# Machine-learning estimates for real and hypothetical materials (not first-principles results)

According to ML-r2SCAN+rVV10, a CoB(001) [Pnma]/FeB(001) [Pnma] junction (remark: this method failed a lab check) has an ideal work of separation (W_sep) of 4.69 J m⁻².
At the ML-r2SCAN+rVV10 level, Fm-3m ScN(100) on F-43m ZnSe(110) (remark: this method failed a lab check) shows an ideal work of separation (W_sep) of 0.52 J m⁻².
At the ML-r2SCAN+rVV10 level, I41md NbP(001) on Fm-3m ZrB12(100) (remark: this method failed a lab check) shows an ideal work of separation (W_sep) of 4.45 J m⁻².
According to ML-r2SCAN+rVV10, a TbZn(111) [Pm-3m]/Ga2Te5(121) [I4/m] junction (remark: this method failed a lab check) has an ideal work of separation (W_sep) of 2.60 J m⁻².
At the ML-r2SCAN+rVV10 level, a SrSnO3(001) [Pnma]/PtIn2(110) [Fm-3m] junction (remark: this method failed a lab check) shows an ideal work of separation (W_sep) of 1.45 J m⁻².
At the ML-r2SCAN+rVV10 level, R-3m Bi3Se4(0001) on Imma Ca3GeO(121) (remark: this method failed a lab check) shows an ideal work of separation (W_sep) of 1.37 J m⁻².
At the ML-r2SCAN+rVV10 level, a La3TaO7(001) [Cmcm]/LiAlSi(110) [F-43m] junction (remark: this method failed a lab check) shows an ideal work of separation (W_sep) of 1.46 J m⁻².
According to ML-r2SCAN+rVV10, a Co2MnSi(110) [Fm-3m]/Ba2ZrO4(001) [I4/mmm] junction, fit 2 (remark: this method failed a lab check) has an ideal work of separation (W_sep) of 0.86 J m⁻².
At the ML-r2SCAN+rVV10 level, a Bi(0001) [R-3m]/ZrTe5(010) [Cmcm] junction (remark: this method failed a lab check) shows an ideal work of separation (W_sep) of 0.29 J m⁻².
At the ML-r2SCAN+rVV10 level, a SrZrO3(010) [Pnma]/ZnIn2Se4(100) [I-4] junction (remark: this method failed a lab check) shows an ideal work of separation (W_sep) of 0.36 J m⁻².
At the ML-r2SCAN+rVV10 level, a Ca3BiN(110) [Pm-3m]/PtSe2(0001) [P-3m1] junction (remark: this method failed a lab check) shows an ideal work of separation (W_sep) of 0.75 J m⁻².
According to ML-r2SCAN+rVV10, an AlSb(100) [F-43m]/HgI2(001) [P42/nmc] junction (remark: this method failed a lab check) has an ideal work of separation (W_sep) of 0.47 J m⁻².
According to ML-r2SCAN+rVV10, a PrMg2(111) [Fd-3m]/La2Zr2O7(110) [Fd-3m] junction (remark: this method failed a lab check) has an ideal work of separation (W_sep) of 1.01 J m⁻².
At the ML-r2SCAN+rVV10 level, Fm-3m ThN(100) on P63/mcm Hf5Al3N(10-10) (remark: this method failed a lab check) shows an ideal work of separation (W_sep) of 2.34 J m⁻².
At the ML-r2SCAN+rVV10 level, a Mo3Ge(100) [Pm-3n]/GeTe(100) [Fm-3m] junction (remark: this method failed a lab check) shows an ideal work of separation (W_sep) of 2.53 J m⁻².
According to ML-r2SCAN+rVV10, a Si3N4(0001) [P63/m]/BeSe(110) [F-43m] junction (remark: this method failed a lab check) has an ideal work of separation (W_sep) of 1.58 J m⁻².